# Approximate values from a learned model (not calculations)

compound, space group, case, theory, remark, result
monoclinic RbSe4SiY, "P21, monoclinic", -, ML-r²SCAN+rVV10, -, E_f -1.5 eV/atom
orthorhombic NbO4Sc, "Pnc2, orthorhombic", Se atom occupying an O lattice site, ML-r²SCAN with HSE06 band edges, further charges may be stable, trap level Et − Ev (+/0) 2.1 eV
orthorhombic AuKTe, "Pmma, orthorhombic", -, ML-DFT-HSE06, -, ε∞ 6.1
orthorhombic GeRh5, "Cmmm, orthorhombic", -, ML-DFT-r2SCAN, -, bulk modulus B0 256 GPa
tetragonal Al6Ca2Ti (116), "I41/amd, tetragonal", -, ML-DFT-r2SCAN, -, E_vac − EF 3.7 eV
film of Ir (111) on TiC (110) (rock salt structure), -, -, ML-r²SCAN+rVV10, this method failed a lab check, work of separation W_sep 5.3 J m⁻²
crystalline ZrAlN2/ZrO2 stack, -, -, ML-DFT-r2SCAN, a learned potential made the glass; this method failed a lab check, "Φm,eff 3.5 eV"
La3Cu2Sn4, C2/m, -, ML-DFT-r2SCAN, -, estimated band gap 0.0 eV
triclinic B13H20N2S, "P-1, triclinic", -, ML-r²SCAN+rVV10, -, hole effective mass 12 m₀
molybdenum containing dissolved nitrogen at 500 kelvin, -, -, ML-DFT-r2SCAN, -, ΔG_seg at grain boundaries -2.2 eV
Si0.8Sc0.2O1.38N0.35/GaN insulator-semiconductor interface, -, -, ML-r²SCAN with hybrid band edges, a learned potential made the glass; this method failed a lab check, conduction band offset Ec(Si0.8Sc0.2O1.38N0.35) − Ec(GaN) 3.2 eV
trigonal ErFSe (10-11), "P31m, trigonal", -, ML-DFT-r2SCAN, 4f levels left out, IP 5.9 eV